Properties predicted by machine learning for real and hypothetical materials

Task: estimate the ML-r²SCAN result for Cs2GaAg2BSeO4 (P2_1/c, no. 14).
Answer: electron effective mass m* 0.49 m_e

Task: estimate the ML-r²SCAN result for GaAsO3S (P1, no. 1).
Answer: electron effective mass m* 0.57 m_e

Q: What does ML-r2SCAN+rVV10 give for Hg2ZnTe3 (Cmc2_1, no. 36)?
A: The electron effective mass m* is 0.050 m_e.

Task: estimate the ML-r²SCAN result for MgZnSiO4 (R3, no. 146).
Answer: electron effective mass m* 0.44 m_e

Q: What does ML-r2SCAN+rVV10 give for ZrTePb3Se5 (Pnma)?
A: The electron effective mass m* is 0.60 m_e.

Task: estimate the ML-r2SCAN+rVV10 result for B13H18N4F2 (P-1, no. 2).
Answer: electron effective mass m* 8.3 m_e

Q: What does ML-r²SCAN give for zinc silicate (P3m1, no. 156)?
A: The electron effective mass m* is 0.39 m_e.

Task: estimate the ML-r²SCAN result for NaEuPS4 (P21/m).
Answer: electron effective mass m* 0.86 m_e

Q: What does ML-r2SCAN+U give for LaTiSi2O7 (C2, no. 5)?
A: The electron effective mass m* is 14.2 m_e.

Q: What does ML-r²SCAN give for Zn2In3CrS8 (R-3m, no. 166)?
A: The electron effective mass m* is 1.00 m_e.

Q: What does ML-r2SCAN+rVV10 give for GaTbTeO6 (P4_2nm, no. 102)?
A: The electron effective mass m* is 0.40 m_e.

Q: What does ML-r²SCAN give for K11Rb2Na2H16Au (P-3m1, no. 164)?
A: The electron effective mass m* is 0.76 m_e.

Task: estimate the ML-r²SCAN result for La2CoC3I2N6 (P2_1/m, no. 11).
Answer: electron effective mass m* 18.9 m_e

Q: What does ML-r²SCAN give for Cs2ReH9 (P-62m, no. 189)?
A: The electron effective mass m* is 2.56 m_e.

Q: What does ML-r2SCAN+U give for Pr3CoO6 (Cmc2_1, no. 36)?
A: The electron effective mass m* is 29 m_e.

Q: What does ML-r²SCAN give for NaCu(CO3)2 (C2)?
A: The electron effective mass m* is 7.1 m_e.